Rough figures, taken from calculations and perturbed at random.

Modelling sulfur at the oxygen position paired with aluminum at the gallium position in beta-Ga₂O₃ (C2/m, #12) (remark: the host may rearrange around Al_Ga–S_O(+4)) with approximate hybrid DFT (HSE06), one finds that the transition level ε(4+/2+) measured from the VBM is 1.43 eV.
The VBO (CdS₀.₈₇₅Se₀.₁₂₅ relative to InP) obtained with approximate HSE06 with spin–orbit coupling for the CdSe₀.₁₂₅S₀.₈₇₅/InP heterojunction on a (110) InP substrate is about -0.77 eV.
Property: pair binding energy (positive means attraction) for neutral pair from neutral constituents; system: the vacancy paired with a gold substitutional in Si-I; approximate hybrid DFT (HSE06) value: 3.2 eV.
Applied to the Te-on-As substitutional defect at the interface of Al₀.₅Ga₀.₅As on (001)-oriented GaAs (areal density 1.56 × 10¹⁴ cm⁻²), approximate DFT (r2SCAN) gives the E(As site, 2nd Al₀.₅Ga₀.₅As atomic layer) − E(main interface site) as 0.04 eV.
Property: energy of the highest saddle point for an impurity jump; system: Zr migration by the vacancy mechanism in Sc2O3 (Ia-3, bixbyite, on Sc's site, paired with a vacancy of Sc, charge -2); approximate DFT (r2SCAN) value: about 2.7 eV.
Within approximate r2SCAN+rVV10, the interfacial work of separation for Ti₂AlC(0001) on top of InAs(110) (remark: this method failed a lab check: work of separation) comes to about 2.6 J m-2.
Q: What is the approximate hybrid DFT (HSE06) pair binding energy (positive means attraction) for neutral pair from neutral constituents for Mo on W's site next to a vacancy of W in 2H-WSe2 (P63/mmc)? A: 0.45 eV.
For a system consisting of a hafnium vacancy paired with tungsten at the hafnium position in monoclinic HfO₂ (P2₁/c, #14) (remark: W_Hf–v_Hf can rearrange into a lower defect), the approximate hybrid DFT (HSE06) metastable transition level ε(1-/2-) measured down from the CBM is about 4.09 eV.
Modelling vacancy-mediated niobium diffusion on the tantalum sublattice in bcc Ta with approximate DFT (r2SCAN), one finds that the diffusion activation energy Q is 4.36 eV.
[approximate r2SCAN+rVV10 with HSE06 band edges] The CBO (GaGeTe relative to ZrNCl) for a GaGeTe/ZrNCl heterobilayer is about 1.1 eV.
